Estimates, from a fitted model

Columns: ML-estimated formation enthalpy [eV atom⁻¹]; ML-estimated total thermal conductivity [W/(cm K)]; ML-estimated melting point [K]
Cs2SrCl4 -2.55 0.009 1021
Ge2N3 -0.17 0.50 1678
Sn4Sb2Te7 -0.26 0.0064 829
Co2S3 (cobalt sesquisulfide) -0.53 0.077 1317
BeMoO4 (beryllium molybdate) (I-4, No. 82) -2.30 0.060 1279
ScNi3 -0.43 0.27 1565
CuTiS3 -1.04 0.014 1176
GeMo2 -0.16 0.13 2094
RbFeBr4 -1.17 0.010 631
CuI2 (copper(II) iodide) -0.23 0.015 649
AlNi2S -0.64 0.17 1312
Cu0.23Ag0.69Cd2.07S4 -0.46 0.013 1075
Nb6.7Ni6.3 -0.23 0.20 1631
CeSbW2O9 -2.45 0.015 1333
PdAl7 -0.29 0.60 1066
La5Tb3O12 -3.79 0.025 2458
NaSn3 -0.20 0.32 583
I3Fe -0.30 0.011 619
K3Gd4AlO9 -3.23 0.018 1926
LiBrO3 -0.74 0.014 567
CeMn2 -0.13 0.055 1245
Ba7Al2Ge2Te6 -1.39 0.0071 1592
Ta5TlCo -0.02 0.11 1911
Zr2B3 -1.00 0.70 3032